# Learned estimates of DFT results for materials that may not exist (not first-principles results)

ML-r2SCAN run on amorphous Ge10Se68S22 (remark: a learned potential made the glass) finished: low-frequency dielectric constant = 6.93
ML-r²SCAN+rVV10 run on TlGa3Cl8 (C2/m) finished: effective mass of holes = 4.0 mₑ
ML-r2SCAN run on CuS on β-Ga2O3(100) finished: interface energy = 1.46 J m-2
ML-r²SCAN+rVV10 run on two-layer MgSbS3 slab (remark: this method failed a lab check) finished: work of adhesion = 0.280 J m-2